Estimates only: a machine-learned model predicted what each named method would give, and no value below is a calculation or measurement. Some random noise has been added.

Density functional theory with estimated r²SCAN puts the relaxed work of separation (cost per unit area of detaching the film, with the impurity on the more favourable face) for the Cu(111)/HfSiO4(101) junction incorporating carbon at an areal density of 10.3 nm^-2 (remark: not checked against measurements) at 0.06 J/m2.
Using estimated r²SCAN, we find that the separation energy per unit area (after relaxation, impurity kept on the side that minimizes the energy) for an overlayer of Sr(001) on SnO(001) with 10.4 chlorine atoms per square nanometre at the buried interface (remark: not checked against measurements) is about 0.4 J/m2.
Estimated HSE binding energy (positive if they attract) (between neutral defects) for the Mo(C)–S(C) pair in cubic diamond (C): 4.54 eV.
Estimated HSE predicts the pairing energy (positive = bound) for neutral defects for the V_O–F_i center in C-type Y2O3 to be about 6.5 eV.
